1. PtAg3Au4 (I4/mmm): ML-r2SCAN plasma frequency 6.8 eV
2. KLuS2(10-14) (R-3m)/Al2O3(0001) (R-3c) interface: ML-r²SCAN+rVV10 with HSE06 band edges valence offset (film less substrate) 2.2 eV